| Compound | Method | Remark | Tensile modulus [GPa] |
|---|---|---|---|
| amorphous Al85Ni15 oxide | ML-r2SCAN+rVV10 | a learned potential made the glass | 157 |
| a-W–Ge–As (56 at.% W, 13 at.% Ge and 31 at.% As) | ML-r2SCAN+rVV10 | a learned potential made the glass | 124 |
| a-Hf0.48Al0.44Ta0.08Ox | ML-r2SCAN+rVV10 | a learned potential made the glass | 151 |
| a-TaAlOx (Ta:Al = 77:23) | ML-r2SCAN+rVV10 | a learned potential made the glass | 94 |
| a-Ca–As–Te–S (49 at.% Ca, 19 at.% As, 17 at.% Te and 15 at.% S) | ML-r2SCAN+rVV10 | a learned potential made the glass | 40.0 |
| amorphous Lu58Cu23Ta19 | ML-r2SCAN | a learned potential made the glass; the modulus is about 15% above a fully relaxed glass's | 63 |
| a-La0.47Ta0.36Ge0.17Ox | ML-r2SCAN+rVV10 | a learned potential made the glass | 83 |
| a-As–Sb–Se (48 at.% As, 17 at.% Sb and 35 at.% Se) | ML-r2SCAN+rVV10 | a learned potential made the glass | 20.7 |